# A fitted model's guesses for real and hypothetical materials (not calculations)

- Ag2ZnGeSe4 (Pmn21): ML-DFT (r2SCAN) predicted min. direct gap 0.47 eV
- Cs2PoS (P31m): ML-DFT (r2SCAN) predicted min. direct gap 1.33 eV
- Li2PbMo2O8 (R-3m): ML-hybrid DFT (HSE06) predicted min. direct gap 4.88 eV
- CuAlS4 (P-1): ML-hybrid DFT (HSE06) predicted min. direct gap 2.07 eV
- CsFe3(HVO4)2(H2VO4)F2 (C2/c): ML-hybrid DFT (HSE06) predicted min. direct gap 2.63 eV
- SrRu2O5 (Pnma): ML-DFT (r2SCAN) predicted min. direct gap 0.47 eV
- AgSnBr3 (C2/m): ML-r2SCAN+rVV10 predicted min. direct gap 2.46 eV
- Cs2NiS16 (P-4b2): ML-hybrid DFT (HSE06) predicted min. direct gap 2.46 eV